Estimated by a model fitted to DFT

TlInTe₂(110)/SrZn₂As₂(101̄1) was studied in ML-estimated r²SCAN+rVV10, where its separation work equals 0.48 J/m².